* Pd13Ru2 (C2/m, No. 12): ML-r²SCAN cohesive energy (E_coh) 4.33 eV/atom
* ZnWF8 (Pnma): ML-r²SCAN+rVV10 cohesive energy (E_coh) 4.47 eV/atom
* Ti3TaN5 (P21/m, No. 11): ML-r²SCAN cohesive energy (E_coh) 6.75 eV/atom
* Na3TiBr6 (P21/c, No. 14): ML-r²SCAN+rVV10 cohesive energy (E_coh) 3.32 eV/atom